Machine-learning estimates, not calculations

Formula; Theory; Remark; Work per unit area to separate the interface into two free surfaces [J/m2]
film of TiAl (110) [P4/mmm] on AlAs (110) [F-43m]; ML-predicted r²SCAN+rVV10; this method failed a lab check: work of separation; 1.79
Pm-3m CoAl(111) on Pnnm RuAs2(010); ML-predicted r²SCAN+rVV10; this method failed a lab check: work of separation; 2.92
Fmmm Rb2P3(001) on Fm-3m PbS(100); ML-predicted r²SCAN+rVV10; -; 0.26
film of TiIr3 (111) [Pm-3m] on Si (100) [Fd-3m]; ML-predicted r²SCAN+rVV10; this method failed a lab check: work of separation; 3.75
C2/m NbAs2(20-1) on Ccce AuSn4(010); ML-predicted r²SCAN+rVV10; -; 1.04
I4/mmm MoSi2(110) on Pnnm PtO2(010); ML-predicted r²SCAN+rVV10; this method failed a lab check: work of separation; 3.33
Fm-3m Au(111) on Pbcn MgNb2O6(010); ML-predicted r²SCAN+rVV10; this method failed a lab check: work of separation; 0.61
P63/mmc Zr(0001) on P6/mmm ZrB2(10-11); ML-predicted r²SCAN+rVV10; -; 4.27
R-3m PtTe(0001) on I4/mmm Sr4As2O(001); ML-predicted r²SCAN+rVV10; this method failed a lab check: work of separation; 0.75
film of ZnS (111)B [F-43m] on CuPN2 (100) [I-42d]; ML-predicted r²SCAN+rVV10; -; 1.53
Pm-3m TbMg(100) on C2/m CuAl(001); ML-predicted r²SCAN+rVV10; -; 2.98
film of Pd2Ge (10-10) [P-62m] on ZrO2 (11-1) [P21/c]; ML-predicted r²SCAN+rVV10; this method failed a lab check: work of separation; 1.14